Surrogate-model predictions

When diffusing Ru interstitials carrying total charge +3 in HfO2 (monoclinic) is calculated with surrogate r2SCAN, the migration barrier is 3.32 eV.
When Sr substituting for Ga paired with the O vacancy in β-Ga2O3 in C2/m is calculated with ML-HSE06, the binding energy (positive if they attract) (Fermi level at the host's own trapped hole's level) is 0.79 eV.